Surrogate-model predictions

formula	space group	case	method	kinetic barrier to long-range diffusion [eV]
Si2N2O	Cmc21	0 state of W in interstitial configuration, orthorhombic	ML-r2SCAN	1.01